cubic Sc2PtIn (space group No. 225) / ML-r²SCAN / ħω_p: 4.88 eV